Estimates, from a fitted model

# ML-estimated direct energy gap [eV]; ML-estimated θ_D [K]; ML-estimated bulk modulus [gigapascals]; ML-estimated shear modulus [GPa]
Ag₂Ta₄S₁₁: 0.9, 219, 67, 24.4
K₂NiSe₂: 1.8, 191, 24.7, 11.2
Rb₇NiAg₃Bi₃Br₂₁: 2.3, 140, 23.2, 8.4
Yb₂Tl₆Ti₄TeO₂₃: 2.6, 365, 169, 63
Cs2AgDy(IBr2)2: 3.9, 122, 17.5, 8.3
Na3HfCrO5: 3.9, 509, 108, 70
Sc₂Zn₂GaFeSe₈: 1.2, 252, 58, 25.0
Ag₃BiTe₃: 0.72, 122, 29.6, 9.6
Rb₂PdN₂: 1.9, 196, 30.8, 14.2
Cr0.06Te0.94: 0.28, 151, 26.1, 15.0
DyBr₁₂: 2.5, 107, 9.0, 4.39
BaSrZnSb₂: 0.78, 204, 37.2, 21.0
As₆S₇: 2.6, 169, 10.1, 7.4
HoTeH: 2.0, 282, 74, 52
O7F5 (P21/c): 3.8, 183, 6.3, 5.0
Si₀.₈Sn₀.₂S: 2.0, 291, 33.7, 19.7
TeF₅.₉₉H₀.₀₁: 7.5, 176, 8.9, 7.4
FeIn₆Te₁₀: 0.9, 162, 28.6, 13.9
La₅GaAl₄P₁₀: 1.4, 355, 76, 40.3
AlBi₂Te₂FCl₄: 1.9, 156, 26.4, 10.6
MgIn₂W₃Se₂O₁₁: 3.2, 254, 47.4, 22.5
Zn₀.₀₃Mn₀.₉₇Se: 2.7, 213, 49.3, 15.3
Sb₀.₀₄Sn₀.₉₆S₂: 2.6, 229, 29.7, 20.5
I₂O₇: 3.2, 275, 28.2, 23.7
Sr₃Ag₂Sn₂Se₈: 1.8, 197, 42.3, 19.4
C4Se3: 2.2, 157, 9.2, 5.2
monoclinic YbH₂O₂F (P2₁/m): 3.6, 408, 80, 43.7
BaCSBrN: 4.8, 177, 23.7, 10.6
SnC₀.₈₄Se₀.₁₆: 1.6, 359, 105, 66
dysprosium(III) selenide: 1.5, 235, 71, 32.8
K₃Zn₆Dy₃Te₁₁Se: 1.7, 172, 26.3, 14.8
Li₂Ta₄O₁₁: 4.4, 415, 141, 69